| Formula | Space group | Method | Average electron effective mass [m_0] |
|---|---|---|---|
| Ca4Cd2As2Te3 | P-3m1 | ML-r²SCAN+rVV10 | 0.264 |
| triclinic Tl2Cu5ReO6F5 | P-1, triclinic | ML-r2SCAN | 7.4 |
| monoclinic K6Sr3I5Br7 | Pc, monoclinic | ML-r²SCAN+rVV10 | 0.39 |
| monoclinic MgNiP2O7 | P2_1, monoclinic | ML-r²SCAN+U | 29 |
| HfZr6PtBr9Cl5 | C222 | ML-r²SCAN+rVV10 | 3.1 |
| monoclinic SrMg2Cu3Ge6O18 | C2/c, monoclinic | ML-r²SCAN+U | 16.9 |
| orthorhombic Sn2SeO | Pmc2_1, orthorhombic | ML-r²SCAN+rVV10 | 0.33 |
| monoclinic K3AlY2Se6 | C2/m, monoclinic | ML-r²SCAN+rVV10 | 0.58 |
| Rb3Bi(AsO4)2 | P-3m1 | ML-r2SCAN | 0.47 |
| monoclinic Ca2HoSbO6 | P2_1/c, monoclinic | ML-r2SCAN | 0.57 |
| orthorhombic MgSeMnO(IO4)2 | Pnma, orthorhombic | ML-r²SCAN+U | 2.06 |
| trigonal AlGeTe | P3m1, trigonal | ML-r²SCAN+rVV10 | 0.36 |
| monoclinic Lu6PoO5F12 | P2_1, monoclinic | ML-r²SCAN+rVV10 | 4.9 |
| tetragonal Bi2ZnS4 | P4_2/mbc, tetragonal | ML-r2SCAN | 0.38 |
| monoclinic Na3Tl2At2I3Br20 | C2/c, monoclinic | ML-r²SCAN+rVV10 | 1.62 |
| monoclinic TmSbS3 | P2_1/c, monoclinic | ML-r²SCAN+rVV10 | 0.83 |
| monoclinic C24H34O6 | C2, monoclinic | ML-r²SCAN+rVV10 | 7.8 |
| Rb9Li6Bi10Br45 | P21/c | ML-r²SCAN+rVV10 | 1.24 |
| trigonal CsNaScF6 | P312, trigonal | ML-r2SCAN | 21.5 |
| BaMgO2 | C2/m | ML-r2SCAN | 0.60 |
| orthorhombic PbNi(SeO3)2 | Cmc2_1, orthorhombic | ML-r²SCAN+U | 3.6 |
| monoclinic Rb2SrPbCl6 | P2_1/c, monoclinic | ML-r²SCAN+rVV10 | 1.13 |
| rhombohedral Cd2AlTaO6 | R3, rhombohedral | ML-r2SCAN | 0.37 |
| monoclinic Na2Sb2(C2O4)F6 | C2/c, monoclinic | ML-r2SCAN | 6.5 |
| Fr2PtSe2 | C2 | ML-r²SCAN+rVV10 | 1.27 |
| trigonal Sr2CdZnO2Se2 | P3m1, trigonal | ML-r2SCAN | 0.231 |
| orthorhombic Cs2TiP2 | Ibam, orthorhombic | ML-r²SCAN+rVV10 | 1.33 |
| triclinic C13H12BrBiO | P-1, triclinic | ML-r²SCAN+rVV10 | 4.3 |
| tetragonal Fr2NbBr5Se | I4mm, tetragonal | ML-r²SCAN+rVV10 | 1.55 |
| cubic KIn5S8 | F-43m, cubic | ML-r2SCAN | 0.149 |
| Ag2HgGeS4 | I-42m | ML-r2SCAN | 0.126 |
| tetragonal Sc3In2N5 | I4/mmm, tetragonal | ML-r2SCAN | 0.34 |